Estimates for ideal, clean interfaces

When Im-3 IrP3(100) on I4/m Ba2CaWO6(110) is calculated with surrogate r2SCAN+rVV10, the work of separation is 1.3 J/m².

When the Nb$_{3}$S$_{4}$ (10$\bar{1}$0) (P6$_{3}$/m)/TiSe$_{2}$ (0001) (P$\bar{3}$m1) interface is calculated with surrogate r2SCAN+rVV10, the work of separation is 1.31 J/m².

We ran surrogate r2SCAN+rVV10 on the Ir$_{3}$Si$_{4}$ (100) (Pnma)/LaMg (100) (Pm$\bar{3}$m) interface and found that its work of separation is 2.9 J/m².

When P-6m2 WC(10-11) on Fm-3m Au(100) is calculated with surrogate r2SCAN+rVV10, the work of separation is 3.42 J/m².

We ran surrogate r2SCAN+rVV10 on the HfC (100) (Fm$\bar{3}$m)/Nd$_{2}$O$_{3}$ (0001) (P$\bar{3}$m1) interface (remark: this method failed a lab check: work of separation) and found that its work of separation is 1.37 J/m².

When the MoB$_{2}$ (01$\bar{1}$2) (R$\bar{3}$m)/HfH$_{2}$ (112) (I4/mmm) interface is calculated with surrogate r2SCAN+rVV10, the work of separation is 3.09 J/m².

When the HfSi (210) (Pnma)/NbAs (001) (I4$_{1}$md) interface is calculated with surrogate r2SCAN+rVV10, the work of separation is 3.57 J/m².

When the KNbO$_{3}$ (010) (Amm2)/RbF (100) (Fm$\bar{3}$m) interface is calculated with surrogate r2SCAN+rVV10, the work of separation is 0.32 J/m².

We ran surrogate r2SCAN+rVV10 on the IrGe (001) (Pnma)/AgLaOS (001) (P4/nmm) interface (remark: this method failed a lab check: work of separation) and found that its work of separation is 1.76 J/m².

We ran surrogate r2SCAN+rVV10 on the SrNbO$_{3}$ (010) (Pnma)/FePt (100) (P4/mmm) interface and found that its work of separation is 3.67 J/m².

When P4/mmm NbIr(110) on P-4m2 CdZnTe2(001) [zincblende (100)] is calculated with surrogate r2SCAN+rVV10 (remark: this method failed a lab check: work of separation), the work of separation is 1.98 J/m².

We ran surrogate r2SCAN+rVV10 on the PdCoO$_{2}$ (01$\bar{1}$2) (R$\bar{3}$m)/Pb (100) (Fm$\bar{3}$m) interface and found that its work of separation is 1.3 J/m².

We ran surrogate r2SCAN+rVV10 on P4/mmm CoPt(001) on Cmcm LaRh(001) and found that its work of separation is 3.46 J/m².

When the Bi (01$\bar{1}$2) (R$\bar{3}$m)/NaHF$_{2}$ (11$\bar{2}$0) (R$\bar{3}$m) interface is calculated with surrogate r2SCAN+rVV10 (remark: this method failed a lab check: work of separation), the work of separation is 0.2 J/m².

We ran surrogate r2SCAN+rVV10 on P4/mmm NbIr(110) on I-42d MgSiAs2(101) (remark: this method failed a lab check: work of separation) and found that its work of separation is 2.87 J/m².

We ran surrogate r2SCAN+rVV10 on the TiO$_{2}$ (100) (P4$_{2}$/mnm)/BaSb$_{2}$O$_{6}$ (11$\bar{2}$0) (P$\bar{3}$1m) interface and found that its work of separation is 1.04 J/m².

We ran surrogate r2SCAN+rVV10 on the Rh (110) (Fm$\bar{3}$m)/PrPt$_{2}$ (100) (Fd$\bar{3}$m) interface and found that its work of separation is 4.4 J/m².

We ran surrogate r2SCAN+rVV10 on P-6m2 MoP(0001) on Fm-3m BaO(100) (remark: this method failed a lab check: work of separation) and found that its work of separation is 1.4 J/m².

We ran surrogate r2SCAN+rVV10 on Pm-3m LaCd(100) on P4/mmm MnPt(101) and found that its work of separation is 2.79 J/m².

When the AlGaN$_{2}$ (100) (Pmc2$_{1}$) [wurtzite (11-20)]/YScO$_{3}$ (110) (Pnma) interface is calculated with surrogate r2SCAN+rVV10, the work of separation is 2.72 J/m².

We ran surrogate r2SCAN+rVV10 on the La (0001) (P6$_{3}$/mmc)/Mo$_{2}$GaC (0001) (P6$_{3}$/mmc) interface and found that its work of separation is 3.46 J/m².

We ran surrogate r2SCAN+rVV10 on the CrB (010) (Cmcm)/K (100) (Im$\bar{3}$m) interface and found that its work of separation is 1.21 J/m².

When the YB$_{4}$ (001) (P4/mbm)/Ba$_{2}$OTe (001) (P4/nmm) interface is calculated with surrogate r2SCAN+rVV10 (remark: this method failed a lab check: work of separation), the work of separation is 1.84 J/m².

When the Ga$_{2}$Se$_{3}$ (010) (Cc)/Bi$_{2}$Sn$_{2}$O$_{7}$ (110) (Fd$\bar{3}$m) interface is calculated with surrogate r2SCAN+rVV10, the work of separation is 0.72 J/m².

We ran surrogate r2SCAN+rVV10 on the NbGa$_{3}$ (001) (I4/mmm)/Co$_{2}$MnSn (100) (Fm$\bar{3}$m) interface and found that its work of separation is 3.79 J/m².

We ran surrogate r2SCAN+rVV10 on the Ca$_{3}$SnO (110) (Pm$\bar{3}$m)/KAuO$_{2}$ (011) (Pmmm) interface and found that its work of separation is 1.19 J/m².

We ran surrogate r2SCAN+rVV10 on R-3 ZnSnF6(01-12) on R-3m Ba3V2O8(0001) and found that its work of separation is 0.44 J/m².

We ran surrogate r2SCAN+rVV10 on the Co (10$\bar{1}$0) (P6$_{3}$/mmc)/BaGeF$_{6}$ (01$\bar{1}$2) (R$\bar{3}$m) interface (remark: this method failed a lab check: work of separation) and found that its work of separation is 0.55 J/m².

When P21/m ZrTe3(001) on P4/nmm BaHBr(001) is calculated with surrogate r2SCAN+rVV10 (remark: this method failed a lab check: work of separation), the work of separation is 0.23 J/m².

When the Na (110) (Im$\bar{3}$m)/Zr$_{2}$Ni (101) (I4/mcm) interface is calculated with surrogate r2SCAN+rVV10, the work of separation is 1.08 J/m².

We ran surrogate r2SCAN+rVV10 on the YbSi$_{2}$ (10$\bar{1}$1) (P6/mmm)/NiB (111) (Cmcm) interface and found that its work of separation is 2.39 J/m².

When the InSb (100) (F$\bar{4}$3m)/LiO (10$\bar{1}$2) (P6$_{3}$/mmc) interface is calculated with surrogate r2SCAN+rVV10, the work of separation is 1.33 J/m².